Calculated results with some random noise added

approximate r2SCAN predicts that Co atom at an interstitial site carrying total charge 0 in 4H-SiC (unpaired electrons: 1) has a migration barrier (within the (0 0 1) plane) of 1.83 eV.
approximate HSE06 gives a complex of Hf at an Y site and interstitial H in cubic Y2O3 (Ia-3) a binding energy (Fermi level at the conduction band's bottom) of -0.19 eV.
approximate HSE06 predicts that the Ta_W-V_W pair in 2H-WS2 (P63/mmc) has a transition level for -1/-2 relative to the VBM of 0.36 eV.
approximate r2SCAN predicts that the Ge_Nb–V_Nb complex in bcc Nb has a migration barrier (in all three dimensions) of 1.01 eV.
approximate HSE06 gives the C_O substitutional defect and the Cu interstitial side by side in α-Al2O3 (remark: C_O–Cu_i(+8) may not be converged; C_O(+6) may not be converged; a level of C_O–Cu_i may be missing) an association energy for C_O(+6) + Cu_i(+2) → C_O–Cu_i(+8) of -3.07 eV.
approximate HSE06 predicts that Be on Ga's site next to S on As's site in CuAu-I ordered InGaAs2 (an ordered alloy) has a binding energy (positive if they attract) (Be_Ga(-1) + S_As(+1) → Be_Ga–S_As(0)) of 0.62 eV.
approximate r2SCAN gives mobile interstitial W in charge state 0 in zinc-blende ZnTe (unpaired electrons: 4) (remark: The search reached its limit of time before it had tried every likely hop, so a lower path is likelier than usual) a long-range migration barrier (in all three dimensions) of 1.29 eV.
approximate HSE06 gives a nearest-neighbor pair of Ga at a Sb site and Be on the Ga site in zinc-blende GaSb a charge-conserving binding energy for Be_Ga(-1) + Ga_Sb(-2) → Be_Ga–Ga_Sb(-3) of -1.11 eV.